As4BiIn5Mg2Sn (Immm, No. 71) | ML-r2SCAN+rVV10 | Q_LSP (−ε′/ε″) at 633 nm 0.05
CuIn3Sc6 (P2_1/m, No. 11) | ML-r2SCAN | Q_LSP (−ε′/ε″) at 633 nm 0.06
Al3CeCu2 (P6/mmm, No. 191) | ML-r2SCAN | Q_LSP (−ε′/ε″) at 633 nm 0.14
Ag5Ca6Ga (Cmmm, No. 65) | ML-r2SCAN | Q_LSP (−ε′/ε″) at 633 nm 1.31
LaN7Pu4Sm2 (P6_3/mmc, No. 194) | ML-r2SCAN | Q_LSP (−ε′/ε″) at 633 nm 0.00
LaPdMg6 (P4/mmm) | ML-r2SCAN | Q_LSP (−ε′/ε″) at 633 nm 0.90
LaPPd2Sb (P4/nmm, No. 129) | ML-r2SCAN | Q_LSP (−ε′/ε″) at 633 nm 0.00
Cd4Zn3 (R-3m, No. 166) | ML-r2SCAN | Q_LSP (−ε′/ε″) at 633 nm 1.43
YCuZn17 (R3m) | ML-r2SCAN | Q_LSP (−ε′/ε″) at 633 nm 0.15
CaNb31N32 (Pm-3m) | ML-r2SCAN | Q_LSP (−ε′/ε″) at 633 nm 2.13
CoN (P6_3/mmc, No. 194) | ML-r2SCAN | Q_LSP (−ε′/ε″) at 633 nm 0.25
Au2Ga6KRhSc (P4/mmm, No. 123) | ML-r2SCAN | Q_LSP (−ε′/ε″) at 633 nm 0.23